bilayer NbS3
functional: ML-r2SCAN+rVV10
remark: this method failed a lab check
W$_{sep}$: 0.337 J/m^2

bilayer ZrTiSe4
functional: ML-r2SCAN+rVV10
remark: this method failed a lab check
W$_{sep}$: 0.310 J/m^2

double-layer Sb$_{4}$Te$_{3}$Se$_{3}$
functional: ML-r2SCAN+rVV10
remark: this method failed a lab check
W$_{sep}$: 0.310 J/m^2

double-layer ZrTe$_{5}$
functional: ML-r2SCAN+rVV10
remark: this method failed a lab check
W$_{sep}$: 0.270 J/m^2

double-layer HfTeS
functional: ML-r2SCAN+rVV10
remark: this method failed a lab check
W$_{sep}$: 0.278 J/m^2

double-layer FeBr$_{2}$
functional: ML-r2SCAN+rVV10
remark: this method failed a lab check
W$_{sep}$: 0.214 J/m^2

bilayer CuSe2Cl
functional: ML-r2SCAN+rVV10
remark: this method failed a lab check
W$_{sep}$: 0.284 J/m^2

double-layer SiP$_{2}$S$_{6}$
functional: ML-r2SCAN+rVV10
remark: this method failed a lab check
W$_{sep}$: 0.259 J/m^2

bilayer ZnGa2Se4
functional: ML-r2SCAN+rVV10
remark: this method failed a lab check
W$_{sep}$: 0.302 J/m^2

two-layer Ta3IrI8
functional: ML-r2SCAN+rVV10
remark: this method failed a lab check
W$_{sep}$: 0.256 J/m^2

double-layer ThTiTe$_{4}$
functional: ML-r2SCAN+rVV10
remark: this method failed a lab check
W$_{sep}$: 0.304 J/m^2

double-layer NaSbO$_{2}$
functional: ML-r2SCAN+rVV10
remark: this method failed a lab check
W$_{sep}$: 0.317 J/m^2

double-layer KHf$_{3}$H$_{3}$O$_{3}$
functional: ML-r2SCAN+rVV10
remark: this method failed a lab check
W$_{sep}$: 0.429 J/m^2

double-layer MoO$_{3}$
functional: ML-r2SCAN+rVV10
remark: this method failed a lab check
W$_{sep}$: 0.381 J/m^2

double-layer SiSb$_{2}$Te$_{4}$
functional: ML-r2SCAN+rVV10
remark: this method failed a lab check
W$_{sep}$: 0.329 J/m^2

double-layer Nb$_{3}$GeSe$_{6}$
functional: ML-r2SCAN+rVV10
remark: this method failed a lab check
W$_{sep}$: 0.372 J/m^2

double-layer SnAsTe$_{3}$
functional: ML-r2SCAN+rVV10
remark: this method failed a lab check
W$_{sep}$: 0.349 J/m^2

bilayer TaFe2Te2
functional: ML-r2SCAN+rVV10
remark: this method failed a lab check
W$_{sep}$: 0.370 J/m^2

double-layer Lu$_{2}$CCl$_{2}$
functional: ML-r2SCAN+rVV10
remark: this method failed a lab check
W$_{sep}$: 0.236 J/m^2

double-layer Ti$_{2}$PTe$_{2}$
functional: ML-r2SCAN+rVV10
remark: this method failed a lab check
W$_{sep}$: 0.371 J/m^2

bilayer Nb2AgS4
functional: ML-r2SCAN+rVV10
remark: this method failed a lab check
W$_{sep}$: 0.406 J/m^2

double-layer MnBr$_{2}$
functional: ML-r2SCAN+rVV10
remark: this method failed a lab check
W$_{sep}$: 0.195 J/m^2

bilayer ThTe3
functional: ML-r2SCAN+rVV10
remark: this method failed a lab check
W$_{sep}$: 0.294 J/m^2

bilayer Th2PdSe6
functional: ML-r2SCAN+rVV10
remark: this method failed a lab check
W$_{sep}$: 0.352 J/m^2

double-layer Sr$_{2}$CuTe$_{2}$I$_{2}$
functional: ML-r2SCAN+rVV10
remark: this method failed a lab check
W$_{sep}$: 0.264 J/m^2

double-layer CuTe$_{2}$Cl
functional: ML-r2SCAN+rVV10
remark: this method failed a lab check
W$_{sep}$: 0.329 J/m^2

double-layer AgC$_{2}$N$_{2}$H$_{2}$Se$_{2}$Cl
functional: ML-r2SCAN+rVV10
remark: this method failed a lab check
W$_{sep}$: 0.308 J/m^2

double-layer Mg(OH)$_{2}$(H$_{2}$O)
functional: ML-r2SCAN+rVV10
remark: this method failed a lab check
W$_{sep}$: 0.611 J/m^2

ScCl$_{3}$ homobilayer (parent space group 12)
functional: ML-r2SCAN+rVV10
remark: this method failed a lab check
W$_{sep}$: 0.162 J/m^2

bilayer NbCoTe2
functional: ML-r2SCAN+rVV10
remark: this method failed a lab check
W$_{sep}$: 0.372 J/m^2

double-layer Au$_{2}$Se
functional: ML-r2SCAN+rVV10
remark: this method failed a lab check
W$_{sep}$: 0.372 J/m^2

double-layer YS$_{3}$
functional: ML-r2SCAN+rVV10
remark: this method failed a lab check
W$_{sep}$: 0.328 J/m^2